Estimated by a model fitted to DFT

{"formula": "Pm-3m Cu3Au(100) on P21/c TaON(100)", "xc": "ML-estimated r2SCAN+rVV10", "remark": "this method failed a lab check: work of separation", "separation work [J m⁻²]": 1.62}
{"formula": "Ce(001) on a B-terminated aluminium diboride-structured AlB2(0001) substrate", "xc": "ML-estimated r2SCAN+rVV10", "remark": "this method has passed no lab check, and failed one on pairs that react", "ideal work of separation (W_sep) [J m⁻²]": 3.86}
{"formula": "NiGe(001)/BaSe3(100)", "xc": "ML-estimated r2SCAN+rVV10", "remark": "this method failed a lab check: work of separation", "separation work [J m⁻²]": 1.1}
{"formula": "Fm-3m LaMg3(111) on P212121 BeO2H2(101)", "xc": "ML-estimated r2SCAN+rVV10", "remark": "this method failed a lab check: work of separation", "separation work [J m⁻²]": 0.7}